## Ga3 Mo1 O16 V6 (space group P-42c)
ML-r2SCAN+U results
remark: without LO-TO splitting
ω_max(Γ): 743 cm⁻¹

## F6 Ga1 Lu1 V1 (space group P312), 300 K
ML-r2SCAN+U results
lattice contribution to thermal conductivity in the isotopically pure limit: 1.59 W/(m·K)

## F1 N4 Rb1 Sr2 Zr2 (space group I4/mmm)
ML-r²SCAN results
K_0: 88 GPa

## amorphous As0.49Te0.42S0.09
ML-r2SCAN+D3 results
remark: a learned potential made the glass
energy of formation: 0.10 eV atom⁻¹